Machine-learning estimates for known or invented materials (not calculations)

At the ML-r2SCAN level, TiIrAl (P-62m) shows a plasma frequency ωp of 1.73 eV.

According to ML-r2SCAN, AlCuSc2 (P4/mmm) has a plasma frequency ωp of 3.98 eV.

According to ML-r2SCAN, Tl2MgHfB2 (P4/mmm) has a plasma frequency ωp of 5.26 eV.

According to ML-r2SCAN, Al2Nb3Hf3 (Pmmm) has a plasma frequency ωp of 3.54 eV.